Estimates from a network trained on simulations for real and hypothetical materials (not calculations)

ML-r2SCAN run on Ti8N5 (titanium nitride) in R-3m, (01-12) facet finished: surface energy per unit area = 1.91 J/m2